formula & space group & functional & static ε_r \\
\hline
Cs3Na2Gd5Hg5Se15 & P-1, #2 & ML-r2SCAN+rVV10 and HSE06 & 13.6 \\
Ge3Ir2S3 & R-3, #148 & ML-r2SCAN and r2SCAN+rVV10 & 16.5 \\
LaBiO2Te & Cmcm, #63 & ML-r2SCAN and r2SCAN+rVV10 & 33.3 \\
RbKVSeS2 & P-1 & ML-r2SCAN and r2SCAN+rVV10 & 7.5 \\
Cs4MgNi3F12 & R-3m, #166 & ML-r2SCAN+U and HSE06 & 6.13 \\
magnesium tantalate (MgTa2O6) & Pnma, #62 & ML-r²SCAN & 45.8 \\
MgSb2Te4 & R-3m, #166 & ML-r2SCAN and r2SCAN+rVV10 & 77 \\
GeF3 & P63/mmc, #194 & ML-r2SCAN and HSE06 & 14.2 \\